Predictions of a model fitted to DFT for materials that may not exist.

Q: What does ML-r²SCAN give for NdNi4Sn [F-43m]?
A: The Re(ε) at 633 nm is 1.

Q: What does ML-r²SCAN give for Hf3Zr3MnSb2 [F-43m]?
A: The spin polarization P at the Fermi energy is -6 %.

Task: estimate the ML-r²SCAN result for PuGa6Pd5Se4 [C2].
Answer: interband contribution to ε_2 at 0.75 eV 26

Q: What does ML-r²SCAN give for YPt4Ga2Al [R-3m]?
A: The interband contribution to ε_2 at 1 eV is 40.